Properties predicted by machine learning for known or invented materials (not first-principles results)

Formula	Space group	Method	Shear modulus μ [GPa]
Ga4PdCu2	#166	ML-r2SCAN	32.3